| Compound | Symmetry | System | Theory | Phonon thermal diffusivity [mm²/s] |
|---|---|---|---|---|
| rhombohedral BrCa<sub>2</sub>CuO<sub>2</sub> | #166 | temperature: 300 K | ML-r²SCAN | 3.44 |
| tetragonal AgAlSe<sub>4</sub>Si | #82 | temperature: 300 K | ML-r²SCAN+rVV10 | 1.34 |